SiGe(110)/BaAu2O4(112) by ML-r2SCAN+rVV10 with HSE06 band edges → conduction offset (film less substrate) -0.3 eV